formula, space group, theory, result
tetragonal Ba₂Pd₃SnGa₄, P4̄m2, ML-r²SCAN, electronic density of states at the Fermi level N(E_F) 0.559 per eV per atom
Nd8Cr9OsO29, C2/c, ML-r²SCAN+U, highest longitudinal-optic mode frequency at the Brillouin zone centre 735 cm^-1